# Machine-learning estimates (not first-principles results)

Compound, Space group, Method, Highest longitudinal-optic mode frequency at the Brillouin zone centre [cm^-1]
CaLaCuTe3, Pnma, ML-r²SCAN+rVV10, 200
diyttrium tritelluride (Y₂Te₃), "P2₁/m, monoclinic", ML-r2SCAN meta-GGA, 208
NaNdSe₂, "R3̄m, rhombohedral", ML-r²SCAN+rVV10, 220
BaWPdO₅F₂, "P2₁/c, monoclinic", ML-r2SCAN meta-GGA, 916
TlGdAs4O12, P21/c, ML-r2SCAN meta-GGA, 981
Rb₄ZnSi₂O₇, "P1̄, triclinic", ML-r2SCAN meta-GGA, 1037
FeTh₂S₅, "C2/c, monoclinic", ML-r2SCAN meta-GGA, 342
SrMgSi5N8, Pmn21, ML-r2SCAN meta-GGA, 1148
Sr₃ZrO₅, "P1, triclinic", ML-r2SCAN meta-GGA, 682
Cu2InCl4, I41/a, ML-r2SCAN meta-GGA, 286
Ga₂As₄I₉, "C2/c, monoclinic", ML-r²SCAN+U, 275
SrAg₂HfSe₄, "I222, orthorhombic", ML-r²SCAN+rVV10, 251